# Estimates from a network trained on simulations for known or invented materials (not simulated directly)

With ML-r2SCAN+rVV10, we obtain for Ca6Sb2AsN (space group P21/c) a bulk over shear modulus of 1.5.
Calculations on NaYSe2 (space group R-3m) with ML-r²SCAN yield a cohesive energy of 4.6 eV/atom.
Calculations on YPd2Rh3 (space group P6/mmm, #191) with ML-r²SCAN yield a hydrostatic bulk modulus of 180 GPa.
With ML-r²SCAN, we obtain for SrGeN2 (space group I-42d, #122) an estimated gap slope with log volume of -5.2 eV.
Calculations on N15H21BrO2 (space group P21, #4) with ML-r2SCAN + spin-orbit coupling yield a conduction spin splitting of 0 meV.
With ML-r²SCAN, we obtain for Mg2Al2Po5 (space group C2, #5) a distance to the next valence band of 0.08 eV.
With ML-r²SCAN, we obtain for Be2ZnN2 (space group C2/m, #12) an elastic constant (C12) of 88 GPa.
Calculations on Mg2SiRuO6 (space group P1) with ML-r2SCAN+U shifted to the HSE06 gap yield an onset of direct absorption at 1 per μm of 2.0 eV.